Estimates, from a fitted model

# ML-estimated bulk modulus [GPa]; ML-estimated hardness [GPa]; ML-estimated volume per atom [Å³]; ML-estimated linear coefficient of thermal expansion [10⁻⁶/K]; ML-estimated thermal conductivity [W/m·K]
OBr2 = 11.0 0.9 25 37.3 1.73
Zr0.7Ti0.3B1.97 = 235 24 9.7 6.4 96
RbZnH3 (Pm-3m, #221) = 20.2 1.6 15.6 30.0 2.16
Os2C = 406 18 11.4 5.4 35.5
Sc3MnSnF15 = 70 3.3 15.1 4.9 2.80
Nb0.1Ta0.9C0.994 = 344 19 11.0 7.1 46.1
HoVTe4 = 35.6 1.8 28 13.6 2.74
Co(PS3)2 = 23.6 2.3 21 16.1 4.39
K4I2O = 16.3 0.74 34 31.6 0.83
B12Ti0.61Zr0.39 = 230 31 7.7 6.3 42.7
Cr3Ir0.96Fe0.04 = 234 9 12.8 9.1 9.7
BaMn2Al9 = 73 5.1 18.3 14.8 6.6
Gd2SrAl1.4Rh0.6O7 = 163 11 12.0 9.4 1.99
NaH2I3 = 10.2 0.43 31 39.0 0.82
LaCoSb (F-43m, #216) = 75 4.7 24 12.1 1.82
SmS2 (samarium disulfide) = 85 3.5 21 13.7 2.06
SrAu2H4N4 = 34.6 2.0 12.8 19.2 1.99
Li14Mn2O9 = 88 3.6 9.1 18.1 5.4
K3Ca3Hf3TlF24 = 47.1 2.4 14.5 18.4 1.13
ordered Ta0.5Nb0.5FeO4 = 200 9 11.2 6.1 3.50
TlGe = 39.0 0.9 26 20.5 14.4
Sr(IrSb3)4 = 106 5.5 24 9.7 2.67
BaPO3F (barium monofluorophosphate) = 56 3.0 15.1 18.0 1.72
CaHO2 = 39.2 3.2 11.7 14.3 10.2